Machine-learning estimates, not calculations

rutile SnO₂, carbon interstitial migration, q = 0 / surrogate r2SCAN / migration barrier: 1.77 eV
c-In₂O₃, complex of a zirconium substitutional on indium and a beryllium substitutional on indium (ZrIn–BeIn) / ML-predicted HSE06 (remark: shallow levels aren't counted) / (+1/+2) double donor level above the valence band: 0.59 eV
4H-SiC [No. 186], complex of an oxygen substitutional on carbon and a beryllium substitutional on carbon (OC–BeC) / ML-HSE06 / association energy for neutral pair from neutral constituents (positive means attraction): 4.5 eV
theta-Al₂O₃, complex of a titanium substitutional on aluminum and a fluorine substitutional on oxygen (TiAl–FO) / ML-estimated HSE06 (remark: shallow levels aren't counted) / (−2/0) transition level above the valence band: 6.39 eV
zircon-type HfSiO₄, complex of an iron interstitial defect and a gallium substitutional on hafnium (Feᵢ–Ga_Hf) / ML-HSE06 / association energy for (Ga_Hf-Feᵢ) (q = +3) formed from Ga_Hf (q = 0) + Feᵢ (q = +3) (positive means attraction): 2.27 eV
monoclinic HfO2 [P21/c], La on Hf's site next to interstitial Ni / ML-estimated HSE06 (remark: shallow levels aren't counted) / (−2/−1) double acceptor level above the valence band: 5.49 eV
α-quartz GeO₂, manganese interstitial migration, q = +1 / surrogate r2SCAN / migration barrier: 0.36 eV
quartz (SiO₂) [No. 154], complex of a zinc substitutional on silicon and a bromine substitutional on oxygen (ZnSi–BrO) / ML-HSE06 / association energy for (Br_O-Zn_Si) (q = +2) formed from Br_O (q = +1) + Zn_Si (q = +1) (positive means attraction): 2.07 eV